Values estimated by a neural network for real and hypothetical materials (not calculations):

compound  space group  method  result
CrPdGe<sub>2</sub>  P4/mmm, #123  ML-r²SCAN  colour parameter L* 80
SrInAg<sub>2</sub>Zn<sub>2</sub>  P-3m1, #164  ML-r²SCAN  Debye temperature θ<sub>D</sub> 222 K